# Machine-learning estimates for materials that may not exist (not simulated directly)

We ran ML-r²SCAN on Al4GeTe7 (#164) and found that its ε_∞ (r2SCAN) is 8.0.